These calculated values have been blurred a little, so none is exact

approximate HSE06 hybrid DFT predicts that F on the O site neighboring Y on the Ti site in anatase (titania) has a transition level above valence band (+1/0) of 1.38 eV.

approximate HSE06 hybrid DFT gives Zr on the Si site neighboring interstitial Li in alpha-quartz silicon dioxide (#154) a binding energy (positive if they attract) (Zr_Si(0) + Li_i(0) → Zr_Si–Li_i(0)) of 1.6 eV.

approximate HSE06 hybrid DFT predicts that La on the Hf site neighboring La on the Hf site in baddeleyite-type hafnium dioxide (remark: the host may rearrange around La_Hf–La_Hf(0)) has a transition level above valence band (0/-2) of 1.52 eV.

approximate HSE06 hybrid DFT gives Ga on the Zr site neighboring Si on the Zr site in m-zirconium oxide a transition level above valence band (0/-1) of 0.96 eV.

approximate HSE06 hybrid DFT gives Si on the La site neighboring interstitial H in A-lanthanum(III) oxide a binding energy (positive if they attract) (Fermi level at the host's own trapped hole's level) of 0.42 eV.

approximate HSE06 hybrid DFT gives C on O's site next to C on O's site in α-Al2O3 (R-3c) (remark: C_O–C_O(-4) may not be converged; a level of C_O–C_O may be missing) a binding energy (positive if they attract) (C_O(-2) + C_O(-2) → C_O–C_O(-4)) of -0.41 eV.

approximate HSE06 hybrid DFT predicts that N on Te's site next to N on Te's site in ZnTe (F-43m) (remark: the host may rearrange around N_Te–N_Te(+2)) has a transition level below conduction band (+2/-2) of 1.65 eV.

approximate HSE06 hybrid DFT gives Ga on Zn's site next to a vacancy of Zn in InGaZnO4 (P2/m) (an ordered alloy) (remark: the host may rearrange around Ga_Zn–v_Zn(+2); a lower state of Ga_Zn–v_Zn(+2) may be missing) a transition level above valence band (+2/-1) of 0.97 eV.

approximate HSE06 hybrid DFT predicts that Zr on the Y site neighboring interstitial H in cubic yttrium(III) oxide (#206) has a binding energy (positive if they attract) (between neutral defects) of 3.65 eV.

approximate HSE06 hybrid DFT gives F on the O site neighboring Mo on the In site in c-indium sesquioxide a transition level above valence band (+3/+2) of 1.98 eV.

approximate HSE06 hybrid DFT predicts that Be on the Ga site neighboring an As vacancy in CuAu-I ordered In0.5Ga0.5As (ordered mixed crystal) has a binding energy (positive if they attract) (Be_Ga(-1) + v_As(+1) + 2 h⁺ → Be_Ga–v_As(+2)) of 0.97 eV.

approximate HSE06 hybrid DFT predicts that Cl on the O site neighboring Li on the Ga site in β-gallia (#12) has a binding energy (positive if they attract) (Fermi level at mid-gap) of 2.03 eV.

approximate HSE06 hybrid DFT gives interstitial H neighboring interstitial H in rutile germanium oxide (#136) a binding energy (positive if they attract) (H_i(+1) + H_i(+1) → H_i–H_i(+2)) of -0.65 eV.

approximate HSE06 hybrid DFT predicts that F on the S site neighboring Re on the Mo site in 2H-molybdenum(IV) sulfide has a transition level above valence band (0/-1) of 1.62 eV.

approximate HSE06 hybrid DFT gives a Be vacancy neighboring interstitial H in wurtzite beryllia (#186) a transition level above valence band (-1/-3) of 8.21 eV.

approximate HSE06 hybrid DFT predicts that a substitutional Al dopant neighboring interstitial Li in Si (elemental silicon) has a binding energy (positive if they attract) (between neutral defects) of 2.13 eV.

approximate HSE06 hybrid DFT gives S migration by the vacancy mechanism in ZrSiO4 (I41/amd) (zircon-type, on O's site, paired with a vacancy of O, charge +2) a migration barrier (in all three dimensions) of 2.65 eV.

approximate r2SCAN meta-GGA predicts that diffusion of interstitial Mn in ZnSe (zinc(II) selenide) (q=+2, unpaired electrons: 5) has a migration barrier (in all three dimensions) of 1.13 eV.

approximate HSE06 hybrid DFT predicts that Y on the Al site neighboring Zr on the Al site in AlN (aluminium nitride) has a binding energy (positive if they attract) (Y_Al(0) + Zr_Al(+1) → Y_Al–Zr_Al(+1)) of -0.45 eV.

approximate r2SCAN meta-GGA gives diffusion of As-site P via As vacancies in GaAs (gallium(III) arsenide) (q=-1) a migration barrier (in all three dimensions) of 2.33 eV.

approximate HSE06 hybrid DFT gives diffusion of interstitial Au in 4H-carborundum (q=-1) a migration barrier (within the (0 0 1) plane) of 1.67 eV.

approximate HSE06 hybrid DFT predicts that F on the N site neighboring Sn on the Ga site in GaN (gallium(III) nitride) has a binding energy (positive if they attract) (F_N(0) + Sn_Ga(+1) → F_N–Sn_Ga(+1)) of 1.63 eV.

approximate HSE06 hybrid DFT gives B on Mg's site next to Sc on Mg's site in MgO (Fm-3m) a transition level above valence band (+1/0) of 6.08 eV.

approximate HSE06 hybrid DFT predicts that Ga on Sn's site next to N on O's site in α-SnO (P4/nmm) has a binding energy (positive if they attract) (Fermi level at mid-gap) of 0.14 eV.

approximate HSE06 hybrid DFT gives Cl on the O site neighboring Cu on the Zn site in ZnO (zinc(II) oxide) a binding energy (positive if they attract) (between neutral defects) of 0.94 eV.

approximate HSE06 hybrid DFT gives diffusion of interstitial O in InP (indium(III) phosphide) (q=0) a migration barrier (in all three dimensions) of 2.6 eV.

approximate HSE06 hybrid DFT gives N on O's site next to a vacancy of O in HfZrO4 (Pc) (an ordered alloy) (remark: a level of N_O–v_O may be missing) a binding energy (positive if they attract) (between neutral defects) of 2.56 eV.

approximate r2SCAN meta-GGA gives diffusion of Ni-site Zn via Ni vacancies in Ni (nickel) a migration barrier (in all three dimensions) of 1.7 eV.

approximate HSE06 hybrid DFT gives Mo on the W site neighboring a W vacancy in 2H-tungsten(IV) selenide a binding energy (positive if they attract) (between neutral defects) of -0.15 eV.

approximate HSE06 hybrid DFT predicts that C on Si's site next to interstitial H in zinc-blende SiGe (F-43m) (an ordered alloy) (remark: C_Si–H_i can rearrange into a lower defect; C_Si(0) can rearrange into a lower defect) has a binding energy (positive if they attract) (C_Si(0) + H_i(0) → C_Si–H_i(0)) of 1.58 eV.

approximate r2SCAN meta-GGA gives diffusion of Pt-site Co via Pt vacancies in Pt (platinum) (remark: In r2SCAN the guest polarises the host, so that the supercell has 24 Bohr magnetons at the lowest form, and 20 at the saddle; The program warned of saddle_point at the lowest form or on the highest hop, so an electronic state may not be the lowest) a migration barrier (in all three dimensions) of 1.6 eV.

approximate r2SCAN meta-GGA gives diffusion of interstitial Ta in orthorhombic yttrium trifluoride (q=+2, unpaired electrons: 1) a migration barrier (along [0 1 0]) of 1.48 eV.